Estimates only: a machine-learned model predicted what each named method would give, and no value below is a calculation or measurement. Some random noise has been added.

Surrogate r2SCAN+rVV10 puts the work of separation (relaxed separated slabs minus the joined interface, per unit area, with the impurity on its preferred side) for the Cu(001)/FeSi-structured CoSi(110) stack with 1.3e15 Cl atoms per square centimetre between the layers (remark: this method has passed no lab check, and failed one on pairs that react) at about 2.0 J/m^2.
Within surrogate HSE06, the binding energy (positive if they attract) (between neutral defects) for a Sn dopant on a Zn site neighboring a Pt dopant on a Zn site in ZnSe comes to 1.3 eV.
Surrogate r²SCAN interfacial segregation energy for Ga on a host lattice site at the junction of Ta$_{0.6}$Si$_{0.4}$O$_{2.3}$ and Si(100) (remark: an idealized interface; a learned potential made the glass): 0.19 eV.
The surrogate HSE06 prediction for the binding energy of the complex (energy released on pairing) for neutral defects of vanadium replacing La complexed with Co replacing La in A-La2O3 is 1.1 eV.
For reference, the surrogate HSE06 pair binding energy for neutral pair from neutral constituents (positive if bound) for an interstitial C atom paired with an interstitial Ru atom in fluorite calcium difluoride is 6.4 eV.
The surrogate r²SCAN value of the separation energy per unit area (after relaxation, impurity kept on the side that minimizes the energy) for In(101) bonded to sinoite-structured Si$_{2}$N$_{2}$O(010) with 4.7e14 N atoms per square centimetre in between (remark: not checked against measurements) is about 1.5 J/m^2.
Here the defect-pair binding energy (all species neutral, positive for attraction) for a single Cl adatom directly beside an added B atom on top of the layer in single-layer MoSe$_{2}$ is given by surrogate HSE06 as 2.1 eV.
[surrogate HSE06] The binding energy Eb (positive = bound) for neutral defects for a tantalum–copper defect pair (Ta(i)–Cu(i)) in Si-I is 0.65 eV.
The value we adopt for the surrogate HSE06 binding energy (positive if they attract) (between neutral defects) of a Zr–S defect pair (Zrᵢ–S_{O}) in baddeleyite (zirconium dioxide) is 0.5 eV.
Property: binding energy (positive if they attract) (between neutral defects); system: a complex of a Se vacancy and a Sc interstitial defect in 2H-tungsten(IV) selenide; surrogate HSE06 value: about 2.3 eV.
The value we adopt for the surrogate r2SCAN+rVV10 separation energy per unit area (after relaxation, impurity kept on the side that minimizes the energy) of the TiAl(101)/rock salt-structured LiCl(110) boundary decorated with S at 0.38 monolayer coverage (remark: this method failed a lab check: a work of adhesion's change between two substrates) is about 0.5 J/m^2.
The table lists the surrogate HSE06 binding energy (positive = bound) for neutral defects for Zrᵢ–S_As in zinc-blende GaAs as 0.62 eV.
System: the C interstitial complexed with W on a lattice site in Si; functional: surrogate HSE06; binding energy of the complex (> 0 is attractive) for neutral defects: about 2.8 eV.
Within the surrogate r²SCAN approximation, the dopant segregation energy (best interface site relative to the semiconductor interior, negative if the interface is preferred) for an extra F atom between lattice sites at the interface that Si(110) forms with Mg (remark: an idealized interface) takes the value -3.7 eV.
